Surrogate-model predictions

estimated r2SCAN+rVV10 gives Im-3m Ta(110) on Fm-3m SnTe(100) (remark: this method failed a lab check: work of separation) a work of separation of 2.9 J/m².
estimated r2SCAN+rVV10 gives P41212 Ti5Si4(001) covered by I4/m Nb5Se4(110) a work of separation of 2.5 J/m².
estimated r2SCAN+rVV10 gives P4/mmm FeNi(001) covered by Fm-3m Cu(111) a work of separation of 3.4 J/m².
estimated r2SCAN+rVV10 predicts that R-3 ZnTiO3(10-14) covered by Fm-3m Au(100) (remark: this method failed a lab check: work of separation) has a work of separation of 0.7 J/m².
estimated r2SCAN+rVV10 predicts that Pbcn W2C(010) covered by I4/mcm W5Si3(110) has a work of separation of 5 J/m².
estimated r2SCAN+rVV10 gives R-3m NaErS2(10-14) covered by P-6m2 LiPd(10-10) (remark: this method failed a lab check: work of separation) a work of separation of 1.2 J/m².
estimated r2SCAN+rVV10 predicts that Pd(001) on top of YAlO3(100) (remark: this method failed a lab check: a work of adhesion's change between two substrates) has a work of separation of 1.5 J/m².
estimated r2SCAN+rVV10 gives F-43m InSb(110) on Fm-3m CaTe(100) a work of separation of 0.4 J/m².
estimated r2SCAN+rVV10 gives Im-3m Fe(110) covered by C2/m NbAs2(20-1) a work of separation of 3.4 J/m².
estimated r2SCAN+rVV10 gives Fm-3m BaSe(100) covered by Fd-3m Co3O4(110) a work of separation of 1.3 J/m².
estimated r2SCAN+rVV10 predicts that R3m InSe(0001) covered by Fm-3m Th(111) (remark: this method failed a lab check: work of separation) has a work of separation of 1.3 J/m².
estimated r2SCAN+rVV10 predicts that P21/c MoO2(10-1) covered by Cmcm Pd3S(001) has a work of separation of 1.1 J/m².
estimated r2SCAN+rVV10 gives I-42d CuInS2(101) covered by R-3 CaSnO3(01-12) a work of separation of 0.9 J/m².
estimated r2SCAN+rVV10 predicts that TiAl(101) on PdSi(011) (MnP structure) (remark: this method has passed no lab check, and failed one on pairs that react) has a work of separation of 3 J/m².
estimated r2SCAN+rVV10 predicts that P63/mmc Sc2O2S(0001) covered by I4/mcm TiSb2(112) (remark: this method failed a lab check: work of separation) has a work of separation of 0.6 J/m².
estimated r2SCAN+rVV10 predicts that P4mm PbTiO3(100) covered by Pm-3n Cr3Si(110) (remark: this method failed a lab check: work of separation) has a work of separation of 2.8 J/m².